Machine-learning estimates, not calculations

1. monoclinic HfO2, Nb_Hf-Te_O complex: ML-estimated HSE06 stabilization energy of the pair in Nb_Hf(+1) + Te_O(+4) → Nb_Hf–Te_O(+5) -0.41 eV
2. monoclinic ZrO2, P on Zr's site next to interstitial H: ML-HSE06 charge-conserving binding energy for P_Zr(-1) + H_i(-1) → P_Zr–H_i(-2) 1.03 eV